Surrogate-model predictions

Within ML-r2SCAN+rVV10, aluminum antimonide (110) (F-43m)/RbNdSe2 (10-14) (R-3m) is found to have a work of separation of 0.48 J/m².

Within ML-r2SCAN+rVV10, Fm-3m Au(110) on Pnma LaYO3(100) (remark: this method failed a lab check: work of separation) is found to have a work of separation of 1.13 J/m².

Within ML-r2SCAN+rVV10, Zr3O (10-11) (R-3c)/cesium tellurium bromide (100) (Fm-3m) (remark: this method failed a lab check: work of separation) is found to have a work of separation of 0.89 J/m².

Within ML-r2SCAN+rVV10, HoHg (100) (Pm-3m)/potassium bromate (11-20) (R3m) (remark: this method failed a lab check: work of separation) is found to have a work of separation of 5.46 J/m².

Within ML-r2SCAN+rVV10, TmMg (100) (Pm-3m)/AlGaN2 (110) (Pmc2_1) [wurtzite (10-10)] (remark: this method failed a lab check: work of separation) is found to have a work of separation of 2.97 J/m².

Fm-3m Pt(100) on Fd-3m NdPt2(110) was studied in ML-r2SCAN+rVV10, where its work of separation equals 4.07 J/m².

tantalum dioxide (100) (P4_2/mnm)/platinum diselenide (0001) (P-3m1) was studied in ML-r2SCAN+rVV10, where its work of separation equals 0.28 J/m².

indium bismuthide (001) (P4/nmm)/divanadium carbide (110) (Pbcn) was studied in ML-r2SCAN+rVV10, where its work of separation equals 2.91 J/m².

Within ML-r2SCAN+rVV10, the interface between palladium (001) and wurtzite-type beryllium oxide (11−20) (remark: this method failed a lab check: a work of adhesion's change between two substrates) is found to have a work of separation of 0.87 J/m².

BaPd (010) (Cmcm)/cobalt aluminide (110) (Pm-3m) was studied in ML-r2SCAN+rVV10, where its work of separation equals 1.55 J/m².

Fm-3m LiF(100) on Aem2 Bi2TeO5(100) was studied in ML-r2SCAN+rVV10, where its work of separation equals 0.36 J/m².

NbPd3 (001) (I4/mmm)/zinc fluoride (100) (P4_2/mnm) was studied in ML-r2SCAN+rVV10 (remark: this method failed a lab check: work of separation), where its work of separation equals 1.69 J/m².

Within ML-r2SCAN+rVV10, TiTc (110) (Pm-3m)/ruthenium (10-11) (P6_3/mmc) is found to have a work of separation of 5.68 J/m².

titanium monoboride (101) (Pnma)/niobium (110) (Im-3m) was studied in ML-r2SCAN+rVV10, where its work of separation equals 5.26 J/m².

P63/mmc Hf3Al3C5(0001) on F-43m InAs(111)A was studied in ML-r2SCAN+rVV10 (remark: this method failed a lab check: work of separation), where its work of separation equals 1.78 J/m².

Fm-3m Al(100) on P21/c LaTaO4(001) was studied in ML-r2SCAN+rVV10 (remark: this method failed a lab check: work of separation), where its work of separation equals 0.77 J/m².

NiMnSb (111) (F-43m)/rhenium (10-10) (P6_3/mmc) was studied in ML-r2SCAN+rVV10, where its work of separation equals 4.02 J/m².

zinc selenide (110) (F-43m)/Sr3Ti2O7 (001) (I4/mmm) was studied in ML-r2SCAN+rVV10, where its work of separation equals 0.63 J/m².

P21/c Co2Al9(001) on I4/mmm Sr3Ti2O7(001) was studied in ML-r2SCAN+rVV10 (remark: this method failed a lab check: work of separation), where its work of separation equals 1.71 J/m².

the interface between aluminum (111) and tantalum nitride (001) (rock salt type) was studied in ML-r2SCAN+rVV10 (remark: this method has passed no lab check, and failed one on pairs that react), where its work of separation equals 2.08 J/m².

thulium (0001) (P6_3/mmc)/ZrRu (110) (Pm-3m) was studied in ML-r2SCAN+rVV10, where its work of separation equals 3.4 J/m².

Within ML-r2SCAN+rVV10, silicon (100) (Fd-3m)/Bi2Al4O9 (010) (Pbam) is found to have a work of separation of 1.41 J/m².

Within ML-r2SCAN+rVV10, niobium tetratelluride (100) (P4/mcc)/dizirconium silicide (001) (I4/mcm) is found to have a work of separation of 2.93 J/m².

R-3m Ti5Al2C3(0001) on I4/mcm V5Si3(101) was studied in ML-r2SCAN+rVV10, where its work of separation equals 4.23 J/m².